ML-r2SCAN+rVV10 predicts that indium-silicon glass (27 at.% In and 73 at.% Si) (remark: a learned potential made the glass) has a formation energy per atom of 0.1 eV/atom.
ML-r2SCAN+rVV10 predicts that indium-selenium-sulfur glass (8 at.% In, 67 at.% Se and 25 at.% S) (remark: a learned potential made the glass) has a formation energy per atom of 0.0 eV/atom.
ML-r2SCAN+rVV10 gives Si32.1W4.8O32.2N30.9 glass (remark: a learned potential made the glass) a formation energy per atom of -1.8 eV/atom.
ML-r2SCAN+rVV10 gives Zn21.8Zr11.8Ga8.4O58 glass (remark: a learned potential made the glass) a formation energy per atom of -2.4 eV/atom.
ML-r2SCAN+rVV10 gives SiC:H glass (68 at.% Si, 11 at.% C and 21 at.% H, density 1.937 g/cm³) (remark: a learned potential made the glass) a formation energy per atom of 0.2 eV/atom.
ML-r2SCAN+rVV10 predicts that Si17.2La11Al8.4O63.4 glass (remark: a learned potential made the glass) has a formation energy per atom of -3.3 eV/atom.
ML-r2SCAN+rVV10 gives Si22.6In8.3Hf3.8O65.3 glass (remark: a learned potential made the glass) a formation energy per atom of -2.8 eV/atom.
ML-r2SCAN+rVV10 predicts that Ge23.1Nb7.7Ti1.3O67.9 glass (remark: a learned potential made the glass) has a formation energy per atom of -2.1 eV/atom.
ML-r2SCAN meta-GGA predicts that non-crystalline titanium-aluminum-tantalum-carbon (55 at.% Ti, 26 at.% Al, 7 at.% Ta and 12 at.% C) (remark: a learned potential made the glass) has a formation energy per atom of -0.3 eV/atom.
ML-r2SCAN+rVV10 predicts that Ti19.7Zr7Hf6.7O66.7 glass (remark: a learned potential made the glass) has a formation energy per atom of -3.5 eV/atom.
ML-r2SCAN+rVV10 predicts that arsenic-tellurium-selenium glass (34 at.% As, 51 at.% Te and 15 at.% Se) (remark: a learned potential made the glass) has a formation energy per atom of 0.1 eV/atom.
ML-r2SCAN+rVV10 gives indium-germanium-selenium glass (7 at.% In, 42 at.% Ge and 51 at.% Se) (remark: a learned potential made the glass) a formation energy per atom of -0.2 eV/atom.